Estimates from a network trained on simulations (not simulated directly):

ML-HSE06 predicts that Na3LiSc4Se8 [P1] has a predicted band gap of 2.13 eV. ML-r2SCAN gives Y4Nb2O11 [Cc] a mean electron mass of 7.0 m_e.